This document contains no calculations or measurements, only machine-learned estimates of what each named method would give. Some random noise has been added.

Modelling the defect formed when a vacancy left by a missing Al atom captures a single F interstitial in LaAlO3 (R-3c) with ML-predicted HSE06, one finds that the pair binding strength (energy by which the neutral pair lies below its separate neutral constituents) is 1.92 eV.
The table lists the ML-predicted HSE06 interstitial detachment energy (cost of moving the added interstitial far from the cluster, all species neutral) for Sc at an interstitial site trapped by a vacancy whose nearest neighbours include one Sn in Si (Fd-3m) as 2.9 eV.
In this work, the segregation energy per dopant atom for Li on Ge(111) with an interstitial S atom at the interface (remark: an idealized interface) at the ML-predicted r2SCAN level is about -6.1 eV.
Going by ML-predicted r2SCAN, the energy of segregation (dopant at the optimal interface site minus dopant in the semiconductor) for B occupying one Si site located at the Si(001)/BaGe6 boundary (remark: an idealized interface) should be about -0.6 eV.
[ML-predicted r2SCAN+rVV10] The impurity-modified work of separation for Bi(0001) bonded to PtSi(111) (MnP structure) with 7.5 H atoms per square nanometre in between (remark: this method has passed no lab check, and failed one on pairs that react) is 0.7 J/m2.
The value we adopt for the ML-predicted HSE06 defect-pair binding energy of a complex of a substitutional Si atom and one vanadium atom in place of a host C atom at nearest-neighbour separation in diamond (remark: all defects neutral) is -0.53 eV.
Property: pair binding energy (neutral charge states, negative if unbound); system: a pair of adjacent defects in monolayer MoSe2 comprising H at a site normally held by Se and the F adatom; ML-predicted HSE06 value: 2.0 eV.
Within the ML-predicted r2SCAN approximation, the energy of segregation (dopant at the optimal interface site minus dopant in the semiconductor) for the Mg-on-Si substitution at the buried interface of amorphous Sc0.9Hf0.1O1.55-covered Si(001) (remark: an idealized interface; a learned potential made the glass) takes the value -2.0 eV.
ML-predicted r2SCAN | the Mn interstitial at the interface that Si(110) forms with Mo3Ge (A15) (remark: an idealized interface) | best-site segregation energy | -2.6 eV
Within the ML-predicted r2SCAN approximation, the dopant segregation energy (positive if the dopant prefers the semiconductor interior to every interface site) for one Au atom in an interstitial position where TaSn2 meets Si(001) (remark: an idealized interface) takes the value -3.33 eV.
In this work, the trap binding energy (last interstitial only, all species neutral, positive if trapped) for the complex formed when one Mn atom in an interstitial position joins a vacancy with two Te on neighbouring lattice sites in silicon at the ML-predicted HSE06 level is about 2.35 eV.
Result for Si (Fd-3m) with the Ru interstitial sitting right next to N at an interstitial site, ML-predicted HSE06 level, neutral-state binding energy: about 1.59 eV.
Based on ML-predicted HSE06, the binding energy (drop in energy from two distant neutral defects to one neutral pair) for substitutional vanadium on the Si site adjacent to the O_Ge substitutional defect in SiGe, ordered as zinc blende (the real alloy is random) is estimated at about 2.1 eV.
